Machine-learning estimates, not calculations

With estimated r2SCAN+rVV10, we obtain for P63mc CdBr2(0001) [4H polytype] on P63/mmc Al5C3N(0001) a work per unit area to separate the interface into two free surfaces of 0.28 J/m2. With estimated r2SCAN+rVV10, we obtain for ScSe(100) grown on SrSnO3(001) (remark: this method failed a lab check: work of separation) a work per unit area to separate the interface into two free surfaces of 2.44 J/m2. Calculations on CoAl(110) deposited on TiAl-terminated Ti3AlC(111) (antiperovskite type) with estimated r2SCAN+rVV10 (remark: this method has passed no lab check, and failed one on pairs that react) yield a reversible work per unit area to separate the interface into two free surfaces of 4.22 J/m2. Calculations on Ta(110) grown on FeNi3(110) with estimated r2SCAN+rVV10 yield a work per unit area to separate the interface into two free surfaces of 4.84 J/m2. Calculations on Fm-3m Ni(100) on Pm-3n Mo3Si(100) with estimated r2SCAN+rVV10 yield a work per unit area to separate the interface into two free surfaces of 5.23 J/m2. Calculations on monoclinic MoO2(10-1) grown on ZnPtF6(01-12) with estimated r2SCAN+rVV10 (remark: this method failed a lab check: work of separation) yield a work per unit area to separate the interface into two free surfaces of 1.11 J/m2. With estimated r2SCAN+rVV10, we obtain for Al(111) deposited on ReB2(10−10) (rhenium diboride type) (remark: this method has passed no lab check, and failed one on pairs that react) a reversible work per unit area to separate the interface into two free surfaces of 3.5 J/m2. With estimated r2SCAN+rVV10, we obtain for CaGa2As2(10-14) grown on KBr(110) a work per unit area to separate the interface into two free surfaces of 0.34 J/m2. Calculations on I4/m Zr5Te4(110) on Fm-3m Pb(100) with estimated r2SCAN+rVV10 yield a work per unit area to separate the interface into two free surfaces of 0.73 J/m2. Calculations on Fm-3m Rh2P(111) on R-3m KErS2(0001) with estimated r2SCAN+rVV10 (remark: this method failed a lab check: work of separation) yield a work per unit area to separate the interface into two free surfaces of 0.51 J/m2. Calculations on Pm-3m LiTl(110) on F-43m TiNiSn(110) with estimated r2SCAN+rVV10 (remark: this method failed a lab check: work of separation) yield a work per unit area to separate the interface into two free surfaces of 2.01 J/m2. Calculations on Pm-3n V3Si(110) on P4/mcc NbTe4(100) with estimated r2SCAN+rVV10 yield a work per unit area to separate the interface into two free surfaces of 2.89 J/m2. Calculations on Sr2Nb5O9(001) grown on V3B4(112) with estimated r2SCAN+rVV10 yield a work per unit area to separate the interface into two free surfaces of 1.72 J/m2. With estimated r2SCAN+rVV10, we obtain for I4/mmm Na2HgO2(001) on Pa-3 MgTe2(100) a work per unit area to separate the interface into two free surfaces of 0.23 J/m2. With estimated r2SCAN+rVV10, we obtain for R-3c LaCuO3(01-12) on Pm-3m CsPbCl3(100) (remark: this method failed a lab check: work of separation) a work per unit area to separate the interface into two free surfaces of 1.07 J/m2. With estimated r2SCAN+rVV10, we obtain for NbGe2(10-11) grown on TiB2(10-11) a work per unit area to separate the interface into two free surfaces of 2.7 J/m2. With estimated r2SCAN+rVV10, we obtain for AgBr(100) grown on Na3P(0001) a work per unit area to separate the interface into two free surfaces of 1.14 J/m2. Calculations on Ni(001) deposited on Si-terminated Mo5Si3(110) (W5Si3 type) with estimated r2SCAN+rVV10 (remark: this method has passed no lab check, and failed one on pairs that react) yield a reversible work per unit area to separate the interface into two free surfaces of 4.57 J/m2. Calculations on MnGa(001) grown on ZrS(001) with estimated r2SCAN+rVV10 yield a work per unit area to separate the interface into two free surfaces of 1.76 J/m2. With estimated r2SCAN+rVV10, we obtain for YRh2(111) grown on NaScO2(0001) (remark: this method failed a lab check: work of separation) a work per unit area to separate the interface into two free surfaces of 2.09 J/m2. With estimated r2SCAN+rVV10, we obtain for P-6m2 WC(10-10) on Pnma Ni2Si(001) a work per unit area to separate the interface into two free surfaces of 3.96 J/m2. With estimated r2SCAN+rVV10, we obtain for NiSi(001) grown on ZnSiN2(010) (remark: this method failed a lab check: work of separation) a work per unit area to separate the interface into two free surfaces of 2.68 J/m2. Calculations on CoPt(100) grown on Sr3SnO(100) with estimated r2SCAN+rVV10 yield a work per unit area to separate the interface into two free surfaces of 2.71 J/m2. Calculations on P6222 TaGe2(0001) on Im-3m Li(111) with estimated r2SCAN+rVV10 yield a work per unit area to separate the interface into two free surfaces of 2.07 J/m2.